The following values are all machine-learning estimates of the named functional's results, rather than calculations or measurements. Some random noise has been added.

Evaluating the segregation energy (energy change on moving the dopant from inside the semiconductor to its most stable interface site) for a substitutional N atom at the interface between TiGa3 and Si(001) (remark: an idealized interface) with ML-predicted r2SCAN gives about -2.14 eV.
In ML-predicted HSE06, the neutral-pair binding energy associated with Na at an interstitial site in the first coordination shell of the Pt_B substitutional defect in zinc-blende BAs is about 0.94 eV.
ML-predicted HSE06 | substitutional Cd on the B site in the first coordination shell of substitutional Ag on the B site in bulk hexagonal BN | binding energy (drop in energy from two distant neutral defects to one neutral pair) | 1.6 eV
Our ML-predicted r2SCAN estimate of the relaxed work of adhesion for Os(0001) in contact with MoN(10-10) (δ-MoN structure) across an interface containing 7.0 Ti atoms per square nanometre (remark: not checked against measurements) is 2.68 J/m2.
The ML-predicted HSE06 number for the binding energy of an interstitial Cu atom in the first coordination shell of an interstitial Cl atom in silicon (remark: all defects neutral) is -0.17 eV.
Note that the ML-predicted r2SCAN segregation energy per atom (most stable interface position minus a position inside the semiconductor) for the AuAl2 (fluorite type)/Si(001) heterointerface hosting In on the Si sublattice (remark: an idealized interface) is -2.0 eV.
What does ML-predicted r2SCAN give for the segregation energy (best interface site versus semiconductor bulk, negative values favour pile-up) of an interstitial Mn atom at the interface that SiGe(110) forms with Ta (bcc) (remark: an idealized interface)? -2.66 eV.
The entry for the nearest-neighbour configuration of the V_Se defect and the Hf-on-W substitution in WSe2 (P63/mmc) records the ML-predicted HSE06 defect binding energy (pair and separate parts all uncharged, positive means bound) as 0.8 eV.
If you need the energy of segregation (dopant at the optimal interface site minus dopant in the semiconductor) for substitutional Te on the Ge site placed at the Yb-on-Ge(110) interface (remark: an idealized interface), ML-predicted r2SCAN gives -3.5 eV.
In the ML-predicted r2SCAN description of the interface between Au(001) and W2B(101) (CuAl2 structure) containing a sheet density of 1.0e15 H atoms per cm² (remark: not checked against measurements), the relaxed film-substrate work of separation is 1.2 J/m2.
This section concerns Be on the Ge sublattice where amorphous TiO2 meets Ge(001) (remark: an idealized interface; a learned potential made the glass), whose best-site segregation energy in ML-predicted r2SCAN is -1.9 eV.
We report the ML-predicted r2SCAN+rVV10 work of separation (relaxed, with the impurity staying on whichever surface gives the lower energy) for the interface between In(101) and C40-type TaSi2(11-21) containing 10.4 atoms of C per square nanometre (remark: this method has passed no lab check, and failed one on pairs that react) as 1.43 J/m2.
Within the ML-predicted r2SCAN approximation, the work of separation (relaxed separated slabs minus the joined interface, per unit area, with the impurity on its preferred side) for Na(110) on TaN-ended ε-TaN-type TaN(0001) with 3.2 C atoms per square nanometre between them (remark: not checked against measurements) takes the value 1.8 J/m².
Note on an interface between Tl and SiGe(110) containing the Pd_i defect (remark: an idealized interface): dopant segregation energy (best interface site relative to the semiconductor interior, negative if the interface is preferred) with ML-predicted r2SCAN is -1.42 eV.
ML-predicted HSE06 | the defect formed when the V_In defect captures an extra Fe atom between lattice sites in In2O3 (Ia-3) | defect-pair binding energy (all species neutral, positive for attraction) | 7.9 eV
The predicted pairwise binding energy for a complex of one Cr atom in an interstitial position and the F interstitial at nearest-neighbour separation in zinc-blende GaSb (remark: all defects neutral), using ML-predicted HSE06, is about 1.3 eV.
Going by ML-predicted HSE06, the defect-pair binding energy for one Fe atom in an interstitial position with the Zn interstitial as its nearest neighbour in HfZrO4 (Pc) (remark: all defects neutral) should be about 0.35 eV.
ML-predicted r2SCAN best-site segregation energy (interface minus semiconductor interior) for an interface between ScSi and Si(111) containing substitutional In on the Si site (remark: an idealized interface): -1.5 eV.
